Machine-learning estimates, not calculations

InGaAs2 in P-4m2, interstitial B with charge -1, ordered zinc-blende by estimated r2SCAN → migration barrier 0.99 eV
Si-I, complex of hafnium replacing a silicon atom and an extra, interstitial iron atom by surrogate HSE06 → binding energy for all-neutral constituents 0.24 eV
β-Ga2O3, Fe_i defect in the first coordination shell of I substituting for O by ML-HSE06 (remark: shallow levels aren't counted) → transition level above valence band (+4/+3) 0.25 eV
3C-SiC in F-43m, H interstitial in the first coordination shell of a single Mg atom replacing Si by estimated HSE06 → energy released by the reaction Mg_Si(-2) + H_i(+1) → Mg_Si–H_i(-1) 2.35 eV